Estimates, from a fitted model

# ML-estimated bulk modulus B [GPa]; ML-estimated volume per atom [Å³]; ML-estimated rigidity modulus [GPa]
ZnCdO2: 132, 12.9, 36.9
Ho0.95Zr0.05 [P63/mmc]: 42.6, 31, 25.5
Al2As3: 65, 22, 38.7
NaBa4(GaN2)3: 80, 17.7, 40.1
Tm0.1Ce0.9Ni3B: 148, 12.7, 63
Sn0.13Te0.87: 27.5, 33, 13.9
Dy0.5Y0.5Mn2: 78, 18.1, 43.9
NiSn4: 73, 22, 30.5
Ba0.42La0.58FeO2.833 [Pm-3m]: 146, 12.7, 77
BaFe1.91Co0.09As2: 69, 20, 39.4
Cs2FeP2O8: 39.3, 16.8, 21.1
Ge2ZnMoO6: 120, 12.2, 48.2
SmGeIr: 135, 19.3, 57
Ca2.99Cu0.01Fe1.96Al0.04Ge3O12: 144, 11.7, 74
orthorhombic Cr2GeO4 [Fddd]: 131, 11.2, 72
Na(RuBi3)4: 75, 26, 25.5
Ti2Pb4O: 70, 22, 25.6
SrLa2O4: 91, 16.7, 48.1
Mn(ClO3)2: 15.0, 15.4, 10.5
Ti2.91Al0.09Mg1.1C1.8: 134, 13.8, 91
Ir0.47Ru0.53: 329, 13.8, 201
Gd2S2O7: 88, 13.0, 38.1
orthorhombic Nd2CoNiO6 [Pnma]: 165, 11.2, 64
PbMnO3: 91, 12.1, 54